## Tb14ZnCoI24 (space group Aem2)
ML-r2SCAN+rVV10 results
heat of formation: -1.4 eV/atom

## Br$_6$Cl$_2$Na$_6$Zn (space group Fm$\bar{3}$m)
ML-r2SCAN+rVV10 results
heat of formation: -1.7 eV/atom

## CuGaPtTi (space group Pmmn)
ML-r2SCAN results
heat of formation: -0.6 eV/atom

## IrKSe$_2$ (space group R$\bar{3}$m)
ML-HSE06+D3 results
heat of formation: -0.8 eV/atom

## CrK$_2$S$_6$Zr$_2$ (space group R$\bar{3}$m)
ML-r2SCAN results
heat of formation: -1.6 eV/atom

## Ca$_6$Ge$_6$Mn$_2$N$_{19}$Nb$_3$ (space group P$\bar{1}$)
ML-r2SCAN results
heat of formation: -0.8 eV/atom

## CuIr$_3$Mn (space group Cm)
ML-r2SCAN results
heat of formation: -0.1 eV/atom

## LaNiRh2Ga4 (space group R-3m)
ML-r2SCAN results
heat of formation: -0.6 eV/atom

## MnO$_8$Sn$_2$Te (space group Cmmm)
ML-r2SCAN+U results
heat of formation: -1.7 eV/atom

## CuN$_3$Nb$_4$ (space group I4/mmm)
ML-r2SCAN+rVV10 results
heat of formation: -1.0 eV/atom

## N$_3$Sr$_2$Ta (space group Cmce)
ML-r2SCAN results
heat of formation: -1.4 eV/atom

## Al$_3$AuNb$_{12}$ (space group Pmmm)
ML-r2SCAN results
heat of formation: -0.2 eV/atom

## Bi$_3$In$_3$Y$_2$ (space group Pmmm)
ML-r2SCAN+rVV10 results
heat of formation: -0.5 eV/atom

## SrTe$_4$Y$_2$ (space group C2/m)
ML-r2SCAN results
heat of formation: -1.8 eV/atom

## GaGd$_3$O$_2$RaSr$_2$ (space group Fd$\bar{3}$m)
ML-r2SCAN+rVV10 results
heat of formation: -1.4 eV/atom

## EuGeZn (space group P312)
ML-r2SCAN results
heat of formation: -0.6 eV/atom